compound & theory & areal energy density of the interface [J/m²] \\
\hline
Yb$_{3}$Ge$_{5}$ on top of CdS(10-10) & ML-r²SCAN & -0.7 \\
ScRu on top of Ga$_{2}$AsSb(110) & ML-r²SCAN & -0.5 \\